Estimates for ideal, clean interfaces

1. NdZn(110) [Pm-3m]/AgAlS2(101) [I-42d]: surrogate r2SCAN+rVV10 (remark: this method failed a lab check: work of separation) work of separation 1.78 J/m²
2. Al(111) [Fm-3m]/Sr3V2O8(0001) [R-3m]: surrogate r2SCAN+rVV10 (remark: this method failed a lab check: work of separation) work of separation 0.74 J/m²
3. Sc(0001) on GeO2(110) (rutile structure): surrogate r2SCAN+rVV10 (remark: this method failed a lab check: a work of adhesion's change between two substrates) work of separation 3.59 J/m²
4. Au(110) [Fm-3m]/ZrGe(110) [Pnma]: surrogate r2SCAN+rVV10 work of separation 2.43 J/m²
5. ScB2(0001) [P6/mmm]/WO3(001) [P4/nmm]: surrogate r2SCAN+rVV10 (remark: this method failed a lab check: work of separation) work of separation 3.3 J/m²
6. ZrS(001) [P4/nmm]/HfB12(100) [Fm-3m]: surrogate r2SCAN+rVV10 work of separation 2.22 J/m²
7. CaIr2P2(0001) [P3_221]/WSe2(0001) [P6_3/mmc]: surrogate r2SCAN+rVV10 work of separation 0.57 J/m²
8. Co2Si(100) [Pnma]/SrZrN2(10-14) [R-3m]: surrogate r2SCAN+rVV10 (remark: this method failed a lab check: work of separation) work of separation 3.12 J/m²
9. Co(0001) [P6_3/mmc]/Zn2V2O7(110) [C2/m]: surrogate r2SCAN+rVV10 (remark: this method failed a lab check: work of separation) work of separation 1.54 J/m²
10. AlSb(110) [F-43m]/KErTe2(10-14) [R-3m]: surrogate r2SCAN+rVV10 work of separation 0.56 J/m²
11. ZrH2(101) [I4/mmm]/Co2Si(100) [Pnma]: surrogate r2SCAN+rVV10 work of separation 3.38 J/m²
12. Hf2N2S(01-11) [P-3m1]/InPO4(010) [Cmcm]: surrogate r2SCAN+rVV10 work of separation 1.12 J/m²
13. TiH2(112) [I4/mmm]/YF3(010) [Pnma]: surrogate r2SCAN+rVV10 (remark: this method failed a lab check: work of separation) work of separation 1.09 J/m²
14. Rh2P(111) [Fm-3m]/CaMg2Sb2(0001) [P-3m1]: surrogate r2SCAN+rVV10 (remark: this method failed a lab check: work of separation) work of separation 1.59 J/m²
15. O-terminated PtCoO2(0001) covered by Sr(111): surrogate r2SCAN+rVV10 (remark: this method has passed no lab check, and failed one on pairs that react) work of separation 4.58 J/m²
16. TiRu(100) [Pm-3m]/Hf(10-10) [P6_3/mmc]: surrogate r2SCAN+rVV10 work of separation 5.33 J/m²
17. ThNi2(10-10) [P6/mmm]/Mo3Ga(110) [Pm-3n]: surrogate r2SCAN+rVV10 work of separation 5.38 J/m²
18. P-3m1 Sb2Te(0001) on Cmce Ga(100): surrogate r2SCAN+rVV10 work of separation 0.65 J/m²
19. P63/mmc Er(0001) on P4/mmm MnIr(110): surrogate r2SCAN+rVV10 work of separation 3.8 J/m²
20. LiPb(10-11) [R-3m]/V6Si5(010) [Ibam]: surrogate r2SCAN+rVV10 work of separation 1.72 J/m²
21. Cd(0001) [P6_3/mmc]/Pt(111) [Fm-3m]: surrogate r2SCAN+rVV10 work of separation 2.71 J/m²
22. TiSi(210) [Pnma]/ZrH2(112) [I4/mmm]: surrogate r2SCAN+rVV10 work of separation 2.4 J/m²
23. YGa2(10-11) [P6/mmm]/Cu(111) [Fm-3m]: surrogate r2SCAN+rVV10 work of separation 2.61 J/m²
24. PdSb2(100) [Pa-3]/TaB(010) [Cmcm]: surrogate r2SCAN+rVV10 work of separation 3.1 J/m²